Estimates from a network trained on simulations for materials that may not exist (not first-principles results).

compound & theory & remark & result \\
\hline
interface of In$_{0.75}$Al$_{0.1875}$Ga$_{0.0625}$As with Ga$_{0.5}$Al$_{0.5}$As on InAs(110) & ML-HSE06 + SOC & this method failed a lab check & CBO (Al$_{0.5}$Ga$_{0.5}$As relative to In$_{0.75}$Al$_{0.1875}$Ga$_{0.0625}$As) 0.31 eV \\
interface of Al$_{0.875}$Ga$_{0.125}$As$_{0.4375}$P$_{0.5625}$ with AlAs on In$_{0.5625}$Al$_{0.4375}$P(110) & ML-HSE06 + SOC & this method failed a lab check & CBO (AlAs relative to Al$_{0.875}$Ga$_{0.125}$As$_{0.4375}$P$_{0.5625}$) 0.13 eV \\
GaAs/In0.625Ga0.375As0.125P0.875 on GaAs(001) & ML-HSE06 + SOC & this method failed a lab check & CBO (In$_{0.625}$Ga$_{0.375}$As$_{0.125}$P$_{0.875}$ relative to GaAs) -0.03 eV \\
interface of ZnTe$_{0.1875}$Se$_{0.8125}$ with GaP$_{0.25}$As$_{0.75}$ on GaAs(001) & ML-HSE06 + SOC & this method failed a lab check & CBO (GaAs$_{0.75}$P$_{0.25}$ relative to ZnSe$_{0.8125}$Te$_{0.1875}$) -0.02 eV \\
Zn0.1875Cd0.8125Se/Hg0.375Mg0.625Se on ZnTe(001) & ML-HSE06 + SOC & this method failed a lab check & CBO (Hg$_{0.375}$Mg$_{0.625}$Se relative to Zn$_{0.1875}$Cd$_{0.8125}$Se) 0.07 eV \\
interface of In$_{0.3125}$Al$_{0.4375}$Ga$_{0.25}$As$_{0.8125}$Sb$_{0.1875}$ with Ga$_{0.75}$In$_{0.25}$As on In$_{0.875}$Ga$_{0.125}$P(001) & ML-HSE06 + SOC & this method failed a lab check & CBO (In$_{0.25}$Ga$_{0.75}$As relative to In$_{0.3125}$Al$_{0.4375}$Ga$_{0.25}$As$_{0.8125}$Sb$_{0.1875}$) -0.45 eV \\
Al0.4375Ga0.5625As/Hg0.3125Mg0.6875S on GaAs(001) & ML-HSE06 + SOC & this method failed a lab check & CBO (Hg$_{0.3125}$Mg$_{0.6875}$S relative to Al$_{0.4375}$Ga$_{0.5625}$As) -0.81 eV \\
interface of Ga$_{0.6875}$In$_{0.3125}$Sb with CdSe on GaSb(001) & ML-HSE06 + SOC & this method failed a lab check & CBO (CdSe relative to In$_{0.3125}$Ga$_{0.6875}$Sb) -0.50 eV \\
interface of In$_{0.125}$Ga$_{0.875}$As$_{0.0625}$Sb$_{0.9375}$ with InP on Al$_{0.8125}$Ga$_{0.1875}$Sb(001) & ML-HSE06 + SOC & this method failed a lab check & CBO (InP relative to In$_{0.125}$Ga$_{0.875}$As$_{0.0625}$Sb$_{0.9375}$) -0.25 eV \\
interface of Al$_{0.75}$In$_{0.25}$Sb with In$_{0.3125}$Al$_{0.6875}$As$_{0.5625}$Sb$_{0.4375}$ on GaSb(001) & ML-HSE06 + SOC & this method failed a lab check & CBO (In$_{0.3125}$Al$_{0.6875}$As$_{0.5625}$Sb$_{0.4375}$ relative to In$_{0.25}$Al$_{0.75}$Sb) -0.35 eV \\
interface of Ge$_{0.9375}$Si$_{0.0625}$ with AlAs on AlAs$_{0.75}$P$_{0.25}$(110) & ML-HSE06 + SOC & this method failed a lab check & CBO (AlAs relative to Si$_{0.0625}$Ge$_{0.9375}$) -0.09 eV \\
interface of Al$_{0.8125}$In$_{0.1875}$P with In$_{0.25}$Al$_{0.75}$As$_{0.25}$Sb$_{0.75}$ on Al$_{0.8125}$Ga$_{0.1875}$As(110) & ML-HSE06 + SOC & this method failed a lab check & CBO (In$_{0.25}$Al$_{0.75}$As$_{0.25}$Sb$_{0.75}$ relative to In$_{0.1875}$Al$_{0.8125}$P) -0.14 eV \\
interface of Ge with Ga$_{0.625}$In$_{0.375}$P on Si$_{0.59375}$Ge$_{0.40625}$(110) & ML-HSE06 + SOC & this method failed a lab check & CBO (In$_{0.375}$Ga$_{0.625}$P relative to Ge) 0.25 eV \\
interface of Ga$_{0.875}$In$_{0.125}$As with MgSe on CdS$_{0.625}$Se$_{0.375}$(001) & ML-HSE06 + SOC & this method failed a lab check & CBO (MgSe relative to In$_{0.125}$Ga$_{0.875}$As) 0.95 eV \\
interface of Ga$_{0.125}$Al$_{0.875}$N with In$_{0.1875}$Al$_{0.5}$Ga$_{0.3125}$N on GaN(0001) & ML-HSE06 + SOC & this method failed a lab check & CBO (In$_{0.1875}$Al$_{0.5}$Ga$_{0.3125}$N relative to Al$_{0.875}$Ga$_{0.125}$N) -1.12 eV \\
interface of MgSe with AlSb$_{0.25}$As$_{0.75}$ on Ge(110) & ML-HSE06 + SOC & this method failed a lab check & CBO (AlAs$_{0.75}$Sb$_{0.25}$ relative to MgSe) -0.16 eV \\